Neural-network predictions:

SrSeO3 (P21/m)
functional: ML-r2SCAN shifted to the HSE06 gap
long-wavelength birefringence: 0.14

CeTi6V2Cr2O19 (I-4)
functional: ML-r2SCAN+U
band-gap shift per unit pressure: -12 meV/GPa

Mo6MnSi (Pm-3)
functional: ML-DFT (r2SCAN)
d ln M/d ln V: 2.1

InAlSnO5 (P2/m)
functional: ML-r2SCAN+rVV10
elastic tensor component C33: 231 GPa

VCrCo6 (C2/m)
functional: ML-DFT (r2SCAN)
vibrational free energy at 1000 K: -319 meV atom⁻¹

LaMnIrSi2 (I-4m2)
functional: ML-DFT (r2SCAN)
rms electron group velocity at E_F: 2.7 ×10⁵ m/s

La4MgIn2Al (R-3m)
functional: ML-DFT (r2SCAN)
interband contribution to ε_2 at 5 eV: 5.2

LaRhSi2 (Pnma)
functional: ML-DFT (r2SCAN)
real part of the dielectric constant at a wavelength of 633 nm: 7